Estimated by a model fitted to DFT

Calculations on a Na–Cl defect pair (Na_i–Cl_N) in alpha-gallium nitride with estimated DFT-HSE06 yield a complex binding energy (energy cost of separating the pair) for Cl_N× + Na_i• ⇌ (Cl_N-Na_i)• of 0.16 eV.